Surrogate-model predictions

* Hf2Si (001) (I4/mcm)/TiIr3 (110) (Pm-3m): estimated r2SCAN+rVV10 work of separation W_sep 5.73 J/m2
* Ba2Bi2O5 (100) (P21/c)/FeAs2 (001) (Pnnm): estimated r2SCAN+rVV10 work of separation W_sep 1.02 J/m2